Within ML-r²SCAN+rVV10, Ba₆La₃O₂ (space group #139) is found to have an interband imaginary permittivity ε″ at 5 eV of 2.39.

Within ML-DFT-r2SCAN, YZr₂Si₂ (space group #127) is found to have an interband imaginary permittivity ε″ at 5 eV of 9.9.

ScNbRu₂ (space group #51) was studied in ML-DFT-r2SCAN, where its interband imaginary permittivity ε″ at 5 eV equals 15.4.

Within ML-r²SCAN+rVV10, Sc₃Si₄Bi₃ (space group #194) is found to have an interband imaginary permittivity ε″ at 5 eV of 9.0.